| formula | symmetry | functional | E<sub>vac</sub> − E<sub>VBM</sub> [eV] |
|---|---|---|---|
| triclinic Cu<sub>3</sub>O<sub>8</sub>Ta<sub>2</sub>(0 1 -1) slab | P-1 | ML-r²SCAN+U | 6.85 |